# Estimates from a network trained on simulations (not calculations)

GaAgSe2 (P4_2/mbc, No. 135); ML-r2SCAN meta-GGA; predicted band gap: 0.49 eV
LaGa0.75Sc0.25O3/LaAl0.5Lu0.5O3 on GdScO3(001); an ML model of a dielectric-dependent hybrid with spin–orbit coupling (remark: this method failed a lab check); hole barrier from the first layer into the second: -0.23 eV
Bi4Mg3Na2Rb2Cs2 (P-3m1, No. 164); ML-r2SCAN+rVV10; formation energy: -0.55 eV per atom
gallium nitride (0001) covered by tantalum; ML-r2SCAN with HSE06 band edges (remark: this method failed a lab check); electron barrier: 0.58 eV